Learned estimates of DFT results for materials that may not exist (not simulated directly):

ML-HSE06 gives the point defect H_i in calcium metagermanate (CaGeO3) (space group No. 62) (remark: further charges may be stable) a donor level (+/0) above Ev of 3.9 eV.
ML-r²SCAN gives AuLaZn2 (space group No. 216) a formation energy of -0.4 eV per atom.
ML-r²SCAN gives the IrRh/amorphous ZrO2 interface (remark: a learned potential made the glass; this method failed a lab check) an effective work function of the metal on the dielectric of 4.8 eV.
ML-r²SCAN gives non-crystalline Ti–La–Pb–O (20.7 at.% Ti, 13.4 at.% La, 2.2 at.% Pb and 63.7 at.% O) (remark: a learned potential made the glass) a low-frequency dielectric constant of 26.
ML-r2SCAN+rVV10 predicts that non-crystalline Te–Ta–La–Hf–O (14.8 at.% Te, 8.2 at.% Ta, 5.6 at.% La, 4.3 at.% Hf and 67.1 at.% O) (remark: a learned potential made the glass) has a Young's modulus (Y) of 64 GPa.
ML-r2SCAN+rVV10 gives AgH15C17N8 (space group No. 13) (at 300 K) an isotopically pure lattice thermal conductivity of 1.0 W m⁻¹ K⁻¹.
ML-r²SCAN predicts that F15RhZr3 (space group No. 167) has a high-frequency relative permittivity of 2.8.
ML-r2SCAN+rVV10 gives P-3m1 Sb2Te(0001) on Pnma GeSe(001) (remark: this method failed a lab check) a work of separation per unit area of 0.3 J/m2.
ML-HSE06 predicts that the (110) face of strontium pyroniobate (Sr2Nb2O7) (space group No. 227) (from the bulk band edges) has an ionization energy of 5.4 eV.
ML-r²SCAN gives the (001) face of CuLaSSe (space group No. 14) (from the bulk band edges) an ionization energy of 4.8 eV.
ML-r²SCAN predicts that InTi6Zn (space group No. 187) has an estimated VBM–CBM gap of 0.0 eV.
ML-r²SCAN predicts that the (201) face of Pd4Sb2Sr (space group No. 136) has a vacuum work function of 3.9 eV.